Surrogate-model predictions

Compound & Method & Remark & Interface separation energy [J/m²] \\
\hline
P4/mmm BaNb4O6(001) on P42/mnm GeO2(100) & ML-r²SCAN+rVV10 & this method failed a lab check: work of separation & 1.4 \\
P63/mmc Zr2InN(10-10) on Pm-3m LiTl(110) & ML-r²SCAN+rVV10 & - & 1.3 \\
Pnma CoB(110) on Immm Sr2PdO3(001) & ML-r²SCAN+rVV10 & this method failed a lab check: work of separation & 1.4 \\
Ag₂SeO₄(011) (Fddd)/Zn₂SnO₄(010) (Imma) [spinel (110)] junction & ML-r²SCAN+rVV10 & - & 1.2 \\
Ta₂C(0001) (P3̄m1)/Si(110) (Fd3̄m) junction & ML-r²SCAN+rVV10 & this method failed a lab check: work of separation & 4.3 \\
NiB(010) (Cmcm)/In₂O₃(110) (Ia3̄) junction & ML-r²SCAN+rVV10 & this method failed a lab check: work of separation & 1.4 \\
PtTe(0001) (R3̄m)/TiRu(100) (Pm3̄m) junction & ML-r²SCAN+rVV10 & - & 2.4 \\
TmTl(110) (Pm3̄m)/ZrO₂(001) (P4₂/nmc) junction & ML-r²SCAN+rVV10 & this method failed a lab check: work of separation & 1.9 \\